Within ML-r2SCAN, the (101) face of monoclinic NdV3O9 in #11 (remark: 4f levels left out) is found to have an ionization energy of 7.8 eV.
The (110) face of monoclinic GaTiTaO6 in #10 was studied in ML-r2SCAN, where its ionization energy equals 7.9 eV.
Within ML-r2SCAN, the (001) surface of Ag4Bi3Sb(SeO4)8 in C2/m is found to have an ionization energy of 6.2 eV.
Within ML-r2SCAN, the (001) face of triclinic C20H14ClNO2 in #2 is found to have an ionization energy of 5.2 eV.
Within ML-r2SCAN, the (131) face of monoclinic K3GdY2O6 in #12 is found to have an ionization energy of 3.8 eV.
The (210) face of tetragonal BaI2 (barium diiodide) in #136 was studied in ML-r2SCAN+rVV10, where its ionization energy equals 6.3 eV.
The (11-1) face of monoclinic Cs2Cr2O7 in #15 was studied in ML-r2SCAN+rVV10, where its ionization energy equals 6.8 eV.
The (110) face of tetragonal MgFeAlO4 in #91 was studied in ML-r2SCAN, where its ionization energy equals 5.1 eV.
Within ML-r2SCAN, the (11-1) face of monoclinic In2AlO4 in #12 is found to have an ionization energy of 5.9 eV.
The (010) face of orthorhombic Ba3CoNbO7 in #41 was studied in ML-r2SCAN, where its ionization energy equals 3.2 eV.
The (10-14) face of rhombohedral MgZr(BO3)2 in #148 was studied in ML-r2SCAN, where its ionization energy equals 7.1 eV.
The (100) face of cubic ScB3S6 in #205 was studied in ML-r2SCAN, where its ionization energy equals 6.5 eV.
The (10-10) face of hexagonal LiCaAs in #187 was studied in ML-r2SCAN+rVV10, where its ionization energy equals 3.3 eV.
The (121) face of orthorhombic Si (elemental silicon) in #74 was studied in ML-r2SCAN, where its ionization energy equals 5.1 eV.
Within ML-r2SCAN+rVV10, the (010) face of orthorhombic Li2MgSnS4 in #31 is found to have an ionization energy of 6.4 eV.
The (001) face of tetragonal K2CaNb2O7 in #139 was studied in ML-r2SCAN, where its ionization energy equals 4.3 eV.
The (10-10) face of trigonal Ta2Ti3Zn2O13 in #157 was studied in ML-r2SCAN, where its ionization energy equals 7.3 eV.
The (010) face of monoclinic Mg2CdTe3 in #9 was studied in ML-r2SCAN+rVV10, where its ionization energy equals 6.0 eV.
The (010) face of monoclinic SrGeN2 in #14 was studied in ML-r2SCAN, where its ionization energy equals 3.7 eV.
The (001) face of orthorhombic Al2CaMoO6 in #59 was studied in ML-r2SCAN, where its ionization energy equals 4.2 eV.
The (101) face of orthorhombic Tl2ZrO3 in #62 was studied in ML-r2SCAN, where its ionization energy equals 4.8 eV.
Within ML-r2SCAN, the (111) surface of NaAgZrS3 in Cmcm is found to have an ionization energy of 5.3 eV.
The (111) surface of BaF2 in Fm-3m was studied in ML-r2SCAN+rVV10, where its ionization energy equals 7.7 eV.
Within ML-r2SCAN+U, the (001) surface of KNa4SbO5 in C2/m is found to have an ionization energy of 2.9 eV.